Machine-learning estimates (not calculations)

Zn2TeS (Cm), Al on Zn's site, in the growth that favours it most | ML-r²SCAN with HSE06 band edges (remark: further charges may be stable) | defect formation energy E^f for a mid-gap Fermi level 0.25 eV
CaZn₂IrO₆ (C2/c, monoclinic) | ML-HSE06 hybrid DFT | electronic contribution to the dielectric constant 5.62
BeTl₆HgS₅ (P2₁/c, monoclinic) | ML-r²SCAN+rVV10 | shear elastic modulus 8.3 GPa
CdAlAsSe (R3m, rhombohedral), C_{As} center | ML-HSE06 hybrid DFT (remark: further charges may be stable) | (0/-1) CTL above the VBM 0.05 eV